Machine-learning estimates, not calculations

When the K(111)/SnSe2(0001) interface is calculated with surrogate r²SCAN+rVV10 (remark: this method failed a lab check: work of separation), the work of separation is 1.1 J/m².